Estimates for ideal, clean interfaces

Formula  Method  Remark  Ideal work of separation [J/m²]
film of Cu(111) on NiMnSb(111)  ML-predicted r2SCAN+rVV10  -  2.83
film of ZrSi2(010) on RuAl(111)  ML-predicted r2SCAN+rVV10  -  5.31
film of WC(10-10) on InP(111)A  ML-predicted r2SCAN+rVV10  this method failed a lab check: work of separation  1.98
film of ZrTe3(001) on ScNiSb(100)  ML-predicted r2SCAN+rVV10  this method failed a lab check: work of separation  1.28
film of Re(0001) on GaAs(100)  ML-predicted r2SCAN+rVV10  this method failed a lab check: work of separation  2.87
film of BaMoO4(001) on Ga2AsP(001) [zincblende (100)]  ML-predicted r2SCAN+rVV10  -  0.85
film of MnGa(001) on SrHg(111)  ML-predicted r2SCAN+rVV10  -  1.97
I4/mmm MoSi2(101) on P4/mmm MnIr(112)  ML-predicted r2SCAN+rVV10  -  4.01
film of Te2O5(10-1) on Mg2Sn(111)  ML-predicted r2SCAN+rVV10  -  2.43
R-3c Zr3O(10-11) on P63/mmc Ti2GaN(0001)  ML-predicted r2SCAN+rVV10  -  3.22
I4/m Ti5Se4(110) on Fm-3m Ir(110)  ML-predicted r2SCAN+rVV10  -  2.82
film of Ta2B(001) on cubic CuI(100)  ML-predicted r2SCAN+rVV10  this method failed a lab check: work of separation  2.02
film of Cs2P3(001) on GdAlO3(110)  ML-predicted r2SCAN+rVV10  -  0.48
film of ZrSi2(010) on PrAlO3(01-12)  ML-predicted r2SCAN+rVV10  this method failed a lab check: work of separation  2
film of YMg(100) on Ni(111)  ML-predicted r2SCAN+rVV10  -  3.68
film of Ta2Si(112) on ε-GaSe(0001)  ML-predicted r2SCAN+rVV10  this method failed a lab check: work of separation  1.32